Surrogate-model predictions

{"compound": "monoclinic HfO2", "system": "pair made of Cu at an interstitial site and a Li dopant on a Hf site", "method": "ML-estimated HSE06", "binding energy of the complex (neutral defects, positive means attraction) [eV]": 7.24}